Within ML-r²SCAN, TiGaSb (space group P4/nmm) is found to have a predicted energy gap of 0.0 eV.
Within ML-r2SCAN+rVV10, bilayer AgBiP₂Se₆ (remark: this method failed a lab check) is found to have a work of adhesion (Wad) of 0.26 J/m2.